1. MgO2Na2 in C2/c, No. 15: ML-r2SCAN ΘD from the first moment of the phonon DOS 586 K